Rough figures, taken from calculations and perturbed at random

* monoclinic HfO2 [P21/c], H interstitial immediately neighbouring the La-on-Hf substitution: approximate HSE06 0/-2 ionization level above the VBM 3.87 eV
* α-quartz SiO2, one N atom in place of a host O atom directly beside S occupying one O site: approximate HSE06 energy gain upon N_O(0) + S_O(+1) → N_O–S_O(+1) 1.62 eV
* ZrO2, interstitial N atoms in the -3 charge state, monoclinic: approximate HSE06 (remark: The r2SCAN search in 96 sites also met a path whose top is at only about 1.2 eV) energy barrier for diffusion (excluding formation) (within the (1 0 0) plane) 2.51 eV
* wurtzite AlN, Zr on Al's site next to a vacancy of Al: approximate HSE06 charge transition level (0/-1) below the conduction band minimum 3.2 eV
* wurtzite GaN [P63mc], C on Ga's site next to a vacancy of N: approximate HSE06 (remark: C_Ga–v_N can rearrange into a lower defect) binding energy for all-neutral constituents 1.92 eV
* Hf0.5Zr0.5O2 in hafnia's polar orthorhombic form, with Hf and Zr in alternate (001) planes, Si on Hf's site: approximate HSE06 +1/0 level relative to the VBM 1.3 eV
* β-Ga2O3, nearest-neighbor pair of N replacing an O atom and Hf substituting for Ga: approximate HSE06 transition level above valence band (+3/+2) 1.1 eV
* alpha-Al2O3 [R-3c], F_O substitution next to Zn in place of one Al atom: approximate HSE06 +1/0 level relative to the VBM 0.68 eV